Approximate values from a learned model

magnesium gallium chromium telluride MgGaCr₂Te₆ (space group R3)
functional: ML-r²SCAN+rVV10
plasma frequency: 1.5 eV